1. amorphous Ge30S38Te32: ML-r2SCAN+rVV10 (remark: a learned potential made the glass) density 4.06 g/cm³
2. KCl (100)/NbIr (110) interface: ML-r2SCAN+rVV10 (remark: this method failed a lab check) separation work 0.73 J m⁻²
3. orthorhombic BaCuInS$_3$ (Pna2$_1$, no. 33): ML-r2SCAN+rVV10 bulk elastic modulus 49.4 GPa
4. amorphous arsenic-tellurium-selenium (63 at.% As, 4 at.% Te and 33 at.% Se): ML-r2SCAN+rVV10 (remark: a learned potential made the glass) density 4.60 g/cm³
5. SrY4CoNi5Sb5 (R-3m): ML-DFT-r2SCAN bulk elastic modulus 85 GPa
6. cubic ordered MgTe$_{0.75}$S$_{0.25}$ (P$\bar{4}$3m, no. 215): ML-r2SCAN and r2SCAN+rVV10 high-frequency dielectric constant ε$_∞$ 4.77
7. monoclinic Ag$_2$Ti$_4$O$_9$ (C2/m, no. 12), interstitial lithium atom: ML-r2SCAN with HSE06 band edges (remark: further charges may be stable) charge-state transition level (+1/0) referenced to the VBM 2.81 eV
8. SiGe (110) on LaN (100): ML-r2SCAN+rVV10 with HSE06 band edges valence band discontinuity ΔE$_v$ (positive if higher in SiGe) 0.75 eV